Estimates for ideal, clean interfaces

According to surrogate r2SCAN+rVV10, Co (10-11) [P6_3/mmc]/YSi2 (101) [I4_1/amd] has a work of separation of 3.7 J/m².